Estimates for ideal, clean interfaces

compound, method, interface separation energy [J m⁻²]
Ni2Ge (101) [Pnma]/RuAl (100) [Pm-3m], estimated r2SCAN+rVV10, 4.53
Rh (111) [Fm-3m]/HfW2 (110) [Fd-3m], estimated r2SCAN+rVV10, 5.78
MnF2 (100) [P42/mnm]/BaSnO3 (110) [Pm-3m], estimated r2SCAN+rVV10, 1.54
RuAl (100) [Pm-3m]/Ti5Te4 (100) [I4/m], estimated r2SCAN+rVV10, 3.25